# Machine-learning estimates for possibly hypothetical materials (not simulated directly)

compound; system; theory; heat of solution from its element [eV]
face-centered cubic rhodium metal; dilute limit of P doping; ML-r2SCAN meta-GGA; -0.63